Compound & Space group & Method & Remark & Highest phonon wavenumber at q = 0 (without LO–TO splitting) [cm-1] \\
\hline
Zr9Sc5Au6C15Br10 & Amm2 & ML-DFT-r2SCAN & without LO-TO splitting & 1065 \\